# Output of a DFT surrogate for known or invented materials

- tetragonal Ba3Ca7Be8N12 (P-42_1c, no. 114), evaluated at temperature T = 300 K: ML-DFT-r2SCAN κ_lat (grain size 100 nm) 3.09 W/mK
- tetragonal Cd2GeSiP4 (I-4, no. 82), evaluated at temperature T = 300 K: ML-DFT-r2SCAN κ_lat (grain size 100 nm) 3.88 W/mK
- Ce3AuSiS7 (P63), at 300 K: ML-DFT-r2SCAN κ_lat (grain size 100 nm) 1.28 W/mK
- monoclinic CdP2O6 (C2/c, no. 15), evaluated at temperature T = 300 K: ML-DFT-r2SCAN κ_lat (grain size 100 nm) 1.28 W/mK
- trigonal NaLi3(NH2)4 (P31m, no. 157), evaluated at temperature T = 300 K: ML-DFT-r2SCAN κ_lat (grain size 100 nm) 2.69 W/mK
- orthorhombic InCuYS3 (Cmcm, no. 63), evaluated at temperature T = 300 K: ML-DFT-r2SCAN κ_lat (grain size 100 nm) 0.87 W/mK
- ZnNdSeO6 (P1), at 300 K: ML-r2SCAN+U κ_lat (grain size 100 nm) 1.98 W/mK
- orthorhombic SO3 (Cmmm, no. 65), evaluated at temperature T = 300 K: ML-DFT-r2SCAN κ_lat (grain size 100 nm) 4.5 W/mK
- MnI2 (P-3m1), at 300 K: ML-r2SCAN+U+rVV10 κ_lat (grain size 100 nm) 1.56 W/mK
- trigonal NaAgI2O8 (P3_221, no. 154), evaluated at temperature T = 300 K: ML-DFT-r2SCAN κ_lat (grain size 100 nm) 0.74 W/mK
- Sm3(BO3)S3 (P-1), at 300 K: ML-DFT-r2SCAN κ_lat (grain size 100 nm) 2.05 W/mK
- tetragonal La2InCuAs2O2 (P-4m2, no. 115), evaluated at temperature T = 300 K: ML-DFT-r2SCAN κ_lat (grain size 100 nm) 2.67 W/mK
- CdS2O7 (P-1), at 300 K: ML-DFT-r2SCAN κ_lat (grain size 100 nm) 0.75 W/mK
- AgInSiS4 (I-4), at 300 K: ML-r2SCAN+rVV10 κ_lat (grain size 100 nm) 1.19 W/mK
- triclinic AlO2 (P1, no. 1), evaluated at temperature T = 300 K: ML-r2SCAN+rVV10 κ_lat (grain size 100 nm) 17.6 W/mK
- Si3SeS4O (P21), at 300 K: ML-DFT-r2SCAN κ_lat (grain size 100 nm) 2.10 W/mK